These calculated values have been blurred a little, so none is exact

theta-Al2O3 (C2/m), complex of substitutional F on the O sublattice and a Hf atom occupying an Al site by approximate HSE06 -> complex binding energy, F_O(+1) + Hf_Al(+1) → F_O–Hf_Al(+2) -1.05 eV
diamond cubic Si (Fd-3m), Ga_Si-Se_Si pair by approximate HSE06 -> stabilization energy of the pair in Ga_Si(-1) + Se_Si(+2) → Ga_Si–Se_Si(+1) 1.73 eV
α-quartz SiO2, single P atom replacing Si adjacent to the F_O substitutional defect by approximate HSE06 (remark: F_O–P_Si(+2) may not be converged) -> binding energy of the complex formed via F_O(+1) + P_Si(+1) → F_O–P_Si(+2) -0.59 eV
wurtzite GaN (P63mc), complex of beryllium on the gallium site and a lithium atom at an interstitial site by approximate HSE06 -> association energy for Be_Ga(-1) + Li_i(+1) → Be_Ga–Li_i(0) 1.13 eV
β-Si3N4, Si_N-V_N pair by approximate HSE06 -> binding energy (positive if they attract) (Si_N(+2) + v_N(+1) → Si_N–v_N(+3)) 0.04 eV
quartz-type GeO2, first-neighbour pair formed by Si at a site normally held by Ge and one N atom in place of a host O atom by approximate HSE06 -> energy lowering upon pairing, N_O(-1) + Si_Ge(0) → N_O–Si_Ge(-1) -0.88 eV
hafnon (HfSiO4), one P atom in place of a host Si atom in the first coordination shell of a vacant Hf site by approximate HSE06 (remark: the host may rearrange around P_Si–v_Hf(+1); P_Si–v_Hf can rearrange into a lower defect) -> complex binding energy, P_Si(+1) + v_Hf(0) → P_Si–v_Hf(+1) 1.04 eV
c-In2O3, Ge_In-Mo_In complex by approximate HSE06 -> binding energy for Ge_In(+1) + Mo_In(+2) → Ge_In–Mo_In(+3) -0.08 eV
o-HfO2 (Pca21), complex of interstitial oxygen and interstitial oxygen by approximate HSE06 -> binding energy of the neutral pair 0.37 eV
SiGe, ordered as zinc blende (the real alloy is random), Sn at a site normally held by Ge as a nearest neighbour of an empty Ge lattice site by approximate HSE06 (remark: Sn_Ge–v_Ge(-2) can rearrange into a lower defect; Sn_Ge(0) can rearrange into a lower defect; v_Ge(-2) can rearrange into a lower defect) -> complex binding energy for total charge -2 0.32 eV
2H-WSe2, Cl_Se-V_W complex by approximate HSE06 -> binding energy associated with Cl_Se(+1) + v_W(-1) → Cl_Se–v_W(0) 1.69 eV
crystalline InGaZnO4, with Ga and Zn ordered in rows, N substituting for O immediately neighbouring the Si-on-Ga substitution by approximate HSE06 -> binding energy (positive if they attract) (N_O(0) + Si_Ga(+1) → N_O–Si_Ga(+1)) 0.09 eV
bixbyite Y2O3, substitutional N on the O sublattice next to a vacancy on the O site by approximate HSE06 -> binding energy (positive if they attract) (N_O(+2) + v_O(+2) → N_O–v_O(+4)) -0.82 eV
monoclinic ZrO2, complex of a Si atom occupying a Zr site and a V_O vacancy by approximate HSE06 -> stabilization energy of the pair in Si_Zr(0) + v_O(0) → Si_Zr–v_O(0) 0.61 eV
Hf0.5Zr0.5O2 in hafnia's polar orthorhombic form, with Hf and Zr in alternate (001) planes, one H atom in an interstitial position with substitutional Al on the Zr site as its nearest neighbour by approximate HSE06 -> binding energy for Al_Zr(-1) + H_i(-1) → Al_Zr–H_i(-2) 0.12 eV
Ge-I, As at a site normally held by Ge as a nearest neighbour of S substituting for Ge by approximate HSE06 -> binding energy (positive if they attract) (between neutral defects) 0.59 eV
beta-Ga2O3 (C2/m), 1NN complex of a vacancy on the O sublattice with a single Ti atom replacing Ga by approximate HSE06 -> equilibrium binding energy at mid-gap -0.66 eV
rhombohedral LaAlO3 (R-3c), substitutional Ca on the La sublattice next to Mg substituting for Al by approximate HSE06 -> binding energy associated with Ca_La(0) + Mg_Al(0) → Ca_La–Mg_Al(0) 0.81 eV
wurtzite AlN, O_N substitutional defect immediately neighbouring a vacancy on the N sublattice by approximate HSE06 -> binding energy of the 0 complex 0.83 eV
bulk 2H-MoS2, Cl-on-S substitution as a nearest neighbour of substitutional Cl on the S site by approximate HSE06 -> pair binding energy (Cl_S(0) + Cl_S(+1) → Cl_S–Cl_S(+1)) -0.11 eV
4H-SiC (P63mc), B at a site normally held by C in the first coordination shell of an empty C lattice site by approximate HSE06 -> energy gain upon B_C(-1) + v_C(+2) → B_C–v_C(+1) 1.51 eV
zinc-blende ZnSe, vacancy on the Zn sublattice with a single Al atom replacing Zn as its nearest neighbour by approximate HSE06 -> complex binding energy with E_F at the conduction band's bottom 0.84 eV
cubic GaAs, S on As's site next to Sn on Ga's site by approximate HSE06 -> neutral binding energy 0.35 eV
cubic BAs (F-43m), nearest-neighbor pair of Be on the B site and an As_B substitution by approximate HSE06 -> E_B (neutral) 1.76 eV
bixbyite Sc2O3, vacant oxygen site next to a V_O vacancy by approximate HSE06 -> complex binding energy for total charge +1 0.28 eV